Machine-learning estimates:

Compound  Space group  Case  Theory  Enthalpy of solution from the pure element [eV]
fcc metallic rhodium  -  isolated Au impurity  ML-r2SCAN  0.8
dysprosium  Fm-3m  isolated Ta impurity  ML-r2SCAN  1.4